About these data: all values are estimated by a machine-learned model of the named method and are neither calculated nor measured. Some random noise has been added.

The entry for As substituting for Ge in the interfacial region of CoSi2/Ge(001) (remark: an idealized interface) records the ML-estimated r²SCAN best-site segregation energy as -1.4 eV.
In this work, the binding energy (neutral defects, positive means attraction) for P on O's site next to interstitial S in HfSiO4 (I41/amd) at the ML-estimated HSE level is 2.9 eV.
Note that the ML-estimated HSE association energy for neutral pair from neutral constituents (energy released on pairing) for Sb on O's site next to interstitial O in wurtzite BeO (P63mc) is about 4.1 eV.
Turning to the As_Si substitutional defect at the buried interface of Na-covered Si(001) (remark: an idealized interface), the ML-estimated r²SCAN segregation energy amounts to -1.8 eV.
The best-site segregation energy (interface minus semiconductor interior) that ML-estimated r²SCAN assigns to an interface between PdGe and Si(111) containing Sn at a site normally held by Si (remark: an idealized interface) is about -0.7 eV.
This section concerns substitutional Sb at the interface between WGe2 and Si(001) (remark: an idealized interface), whose segregation energy (best interface site versus semiconductor bulk, negative values favour pile-up) in ML-estimated r²SCAN is -0.95 eV.
The short answer is that the ML-estimated HSE binding energy of the added interstitial for the Zr interstitial held at a single P4V defect in diamond-cubic germanium (No. 227) (remark: all defects neutral) is about 3.2 eV.
Note that the ML-estimated HSE binding energy (positive if they attract) (between neutral defects) for the (Ti_i–In_Ge) defect complex in diamond-cubic Ge (Fd-3m) is 1.6 eV.
Method: ML-estimated HSE; property: pair binding energy; structure: the B adatom directly beside a single Zr adatom in single-layer WS2 (remark: all defects neutral); value: 4.2 eV.
Evaluating the E_b (neutral defects, positive = bound) for C on Si's site next to Ca on N's site in Si2N2O (Cmc21) with ML-estimated HSE gives 2.75 eV.
The ML-estimated HSE number for the full dissociation energy (cost of separating the cluster into a vacancy and individual dopants, all neutral) of a monovacancy with four Ge substituted in its first shell in diamond cubic Si (Fd-3m) is 2.1 eV.
The ML-estimated r²SCAN data give the best-site segregation energy (interface minus semiconductor interior) for an interface between Hf2Au and Si(110) containing F at an interstitial site (remark: an idealized interface) as about -1.81 eV.
With ML-estimated HSE, the binding energy E$_{b}$ (neutral pair from neutral constituents, positive means attraction) for the $\mathrm{Ta_{i}}$–$\mathrm{Al_{i}}$ pair in antiferrodistortive STO is 0.8 eV.
The short answer is that the ML-estimated HSE pairing energy (positive if bound) for neutral pair from neutral constituents for Hf on Zr's site next to interstitial Li in ZrSiO4 (I41/amd) is 1.1 eV.
